NbSb2(20-1) deposited on TiSi(110) | ML-r2SCAN+rVV10 | work function difference (NbSb2 minus TiSi): 0.72 eV